compound	symmetry	functional	remark	result
Ca2Pd(PO4)2	C2/m	ML-DFT (r2SCAN)	without LO-TO splitting	highest zone-center phonon frequency 1154 cm⁻¹
Sc5C3N	Cmcm	ML-PBEsol+SOC	-	resistivity at 300 K 69 μΩ cm
Hf6Mg5Ir	Cmmm	ML-DFT (r2SCAN)	-	plasma frequency 2.51 eV
NbVO5	P4/nmm	ML-DFT (r2SCAN)	without LO-TO splitting	highest zone-center phonon frequency 1030 cm⁻¹
LaTaN3	P21/c	ML-DFT (r2SCAN)	-	mean electron effective mass 0.67 electron masses
ruthenium(0001)/1L tungsten diselenide contact	-	ML-r2SCAN+rVV10	-	unrelaxed work of separation 1.30 J/m²
I4/mcm Zr2Ni(101) on Fm-3m BaS(100)	-	ML-r2SCAN+rVV10 with HSE06 band edges	this method failed a lab check	electron barrier 0.21 eV
a-Al23.8Si16.6O41.1N18.5	-	ML-DFT (r2SCAN)	a learned potential made the glass	static dielectric constant 7.9
lutetium monosilicide on InGaP2(110)	-	ML-r2SCAN with HSE06 band edges	this method failed a lab check	electron barrier 0.71 eV
AgAs2O6	C2/m	ML-hybrid DFT (HSE06)	-	predicted band gap 1.70 eV
amorphous As86Ta14 oxynitride with 6% N	-	ML-DFT (r2SCAN)	a learned potential made the glass	formation energy -1.92 eV/atom
MnSc2UHfO5	Pmm2	ML-DFT (r2SCAN)	-	shear modulus 83 GPa
In0.25Al0.125Ga0.625As0.8125P0.1875/AlAs0.9375P0.0625 on GaAs(001)	-	ML-HSE06+SOC	this method failed a lab check	hole barrier from the first layer into the second 0.53 eV
Y2MgGeO6	P21/c	ML-hybrid DFT (HSE06)	-	static dielectric constant 16.2
BiRhRuO6	P4mm	ML-r2SCAN+rVV10	-	formation energy -1.07 eV per atom
AcHo2S4	Cmcm	ML-DFT (r2SCAN)	-	formation energy -2.43 eV per atom